trigonal Li2CaS2 (P-3m1); ML-r2SCAN+rVV10; shear modulus 38 GPa
orthorhombic ThAs4O12 (Pbcn); ML-r²SCAN; shear modulus 51 GPa
triclinic PtGe2In3As2 (P-1); ML-r2SCAN+rVV10; shear modulus 31 GPa
cubic V3Zn3N (Fd-3m); ML-LDA; shear modulus 118 GPa